# Output of a DFT surrogate for possibly hypothetical materials (not simulated directly)

## a-Y₀.₄₈Si₀.₄₈Sr₀.₀₄O₁.₇₂
ML-HSE06 results
remark: a learned potential made the glass
estimated bandgap energy with band tails included: 5.6 eV